However they are worded, all statements below give machine-learned estimates of the named method's results, not calculations or measurements. Some random noise has been added.

Within ML-estimated r2SCAN+rVV10, the relaxed separation work (lower of the values for leaving the impurity on the film or on the substrate) for the interface between Li(110) and N-ended Ta2N(-12-11) (ε-Fe2N type) containing Cl at a coverage of 1/3 ML (remark: this method has passed no lab check, and failed one on pairs that react) comes to about 1.98 J m⁻².
The relaxed separation work (lower of the values for leaving the impurity on the film or on the substrate) for RuAl(110) deposited over 1.2e15 atoms/cm² of P on LaAlO3(10-14) (rhombohedral perovskite type) (remark: not checked against measurements), according to ML-estimated DFT-r2SCAN, is about 0.65 J m⁻².
Result for Nb(110) in contact with PtCoO2(01-12) (delafossite type) across an interface containing C at a dose of 5.8e14 cm^-2 (remark: not checked against measurements), ML-estimated DFT-r2SCAN level, impurity-modified work of separation: 2.6 J m⁻².
Turning to the In(101)/HfN(001) (rock salt type) boundary decorated with S at a dose of 1.4e15 cm^-2 (remark: not checked against measurements), the ML-estimated DFT-r2SCAN work of adhesion (energy per area to part the interface into relaxed surfaces, leaving the impurity where the energy is lower) amounts to 0.3 J m⁻².
Question: For a layer of Pt(001) on a substrate of O-ended PdCoO2(0001) (delafossite type) with 0.91 ML of S sandwiched between them (remark: this method has passed no lab check, and failed one on pairs that react), what is the relaxed work of separation (cost per unit area of detaching the film, with the impurity on the more favourable face) in ML-estimated r2SCAN+rVV10? Answer: 0.6 J m⁻².
